* BaTi5O11 in P21/c, Sc on Ti's site: ML-r²SCAN, against HSE06's band edges deepest defect level measured from the nearest band edge 1.14 eV
* germanium(IV) sulfide in P2_1/c, Co_{Ge} defect: ML-r²SCAN+rVV10, against HSE06's band edges deepest defect level measured from the nearest band edge 1.42 eV
* yttrium niobate in C2/c, H_{i} defect: ML-r²SCAN, against HSE06's band edges deepest defect level measured from the nearest band edge 1.26 eV
* CaHfN2 in P4/nmm, K on Ca's site: ML-r²SCAN, against HSE06's band edges deepest defect level measured from the nearest band edge 0.318 eV